Surrogate-model predictions (not simulated directly).

Within ML-r2SCAN+rVV10, a-Ge0.53Te0.27Sb0.2 (remark: a learned potential made the glass) is found to have a density of 5.59 g/cm³.
rhombohedral La4 S1 Sb3 [R-3m] was studied in ML-r²SCAN, where its shear modulus equals 34.6 GPa.
the a-SiO2/Nb3Y interface was studied in ML-r²SCAN (remark: a learned potential made the glass), where its unrelaxed work of separation equals 2.71 J/m².
Within ML-r²SCAN, a neutral V_Ba center in monoclinic BaSe2 (barium selenide) [C2/c] (in the barium-rich limit) is found to have a formation energy of 6.79 eV.
triclinic C22H40N14S4 [P-1] was studied in ML-r²SCAN (remark: without LO-TO splitting), where its highest zone-center phonon frequency equals 3405 cm⁻¹.
hexagonal ZrPtGe (zirconium platinum germanide) [P6_3mc] was studied in ML-HSE06+D3, where its predicted band gap equals 0.00 eV.
The (010) surface of Na2CrS3 [P1] was studied in ML-r²SCAN, where its work function equals 4.47 eV.
The (100) surface of AgGePS [Pca21] was studied in ML-r²SCAN, where its ionization potential equals 5.61 eV.
SrSi(PO4)2 [C2/c] was studied in ML-r²SCAN, where its electronic permittivity equals 2.69.
Within ML-r2SCAN+U, trigonal BaMgNiCl6 (barium magnesium nickel chloride) [P-31c] (temperature: 300 K) is found to have an isotopically pure lattice thermal conductivity of 1.52 W/(m K).
Within ML-RPBE, the (100) surface of cubic FeBiSb (iron bismuth antimonide) [P2_13] is found to have a work function of 4.12 eV.
V(110) in contact with rutile-structured GeO2(110) was studied in ML-r2SCAN+rVV10 (remark: this method failed a lab check), where its work of separation equals 3.27 J/m².
The (111) surface of monoclinic HgTiO3 (mercury titanium oxide) [P2_1/c] (from the bulk band edges) was studied in ML-HSE, where its ionization potential equals 7.67 eV.
Within ML-r²SCAN, a-Al0.41Si0.37Mg0.12Sc0.1Ox (remark: a learned potential made the glass) is found to have a predicted gap with tail states of 4.31 eV.
orthorhombic Al3 Mg1 N5 Si1 [C222_1] was studied in ML-r²SCAN, where its static dielectric constant equals 8.1.
tetragonal intermetallic MgAgGa2 [P4/mmm] was studied in ML-r²SCAN, where its formation energy equals -0.03 eV per atom.
Within an ML model of a dielectric-dependent hybrid + SOC, PbHf0.75Ti0.25O3/NaTaO3 on BaZr0.75Ti0.25O3(001) (remark: this method failed a lab check) is found to have a hole barrier from the first layer into the second of 0.66 eV.
Mo(110) in contact with Li2CO3(001) was studied in ML-r2SCAN+rVV10 with HSE06 band edges, where its electron barrier equals 3.33 eV.
Within ML-r²SCAN, Yb3Si5 deposited on O-terminated diamond(001) is found to have an interface energy of -3.65 J/m².
orthorhombic O1 S1 Sr1 Zn1 [Cmcm] was studied in ML-r²SCAN, where its electronic permittivity equals 4.55.
the weberite-type Dy3TaO7(011) surface [C222_1] was studied in ML-r²SCAN (remark: 4f levels left out), where its ionization potential equals 6.37 eV.
Pnma CaTiO3(010) on P4/mmm CuAu(001) was studied in ML-r2SCAN+rVV10 (remark: this method failed a lab check), where its work of separation equals 1.90 J/m².
Ra6H12O4Se [P21] was studied in ML-r2SCAN+rVV10, where its mean electron effective mass equals 0.79 electron masses.
Within ML-r2SCANh, triclinic Ba1 Li6 O21 Pa6 Sr2 [P-1] is found to have an electronic permittivity of 3.80.
amorphous Si62Mg26Y12 oxide was studied in ML-HSE (remark: a learned potential made the glass), where its predicted gap with tail states equals 5.65 eV.
Within ML-RPBE, the (001) surface of tetragonal Y2MnN2 (yttrium manganese nitride) [I4/mmm] is found to have an adsorption energy of H by RPBE of -0.31 eV.
Sn/Rh site exchange in orthorhombic intermetallic Rh3Sn [Pmma] (charge: 0) was studied in ML-r²SCAN, where its energy to exchange two nearby atoms equals 1.57 eV.
Within ML-r2SCAN+rVV10, CuSbTe2 [Cmc21] is found to have a bulk modulus of 40.4 GPa.
Within ML-r²SCAN, the monoclinic Cu2 H2 K1 Mo2 O10(20-1) surface [C2/m] is found to have a surface energy of 0.32 J/m².
NiZn deposited on Ga2AsP(001) was studied in ML-r2SCAN with HSE06 band edges (remark: this method failed a lab check), where its electron barrier equals 1.04 eV.
monoclinic ZnFeO2 (zinc iron oxide) [Cm] was studied in ML-r2SCAN+U, where its mean electron effective mass equals 0.31 electron masses.
TaMn2C2 [P-1] was studied in ML-r2SCAN+rVV10, where its predicted band gap equals 0.00 eV.